Surrogate-model predictions

* polar orthorhombic HfO2, Fe_i defect next to substitutional Be on the Hf site: ML-HSE06 (remark: shallow levels aren't counted) position of the -1/-2 level above the VBM 4.33 eV